Surrogate-model predictions

formula & functional & remark & interfacial work of separation [J/m2] \\
\hline
P6/mmm TaB2(10-12) on Pm-3m YAg(110) & ML-r2SCAN+rVV10 & - & 3.4 \\
Co₂Si(101) on RbSmO₂(101̄1) & ML-r2SCAN+rVV10 & this method failed a lab check: work of separation & 1 \\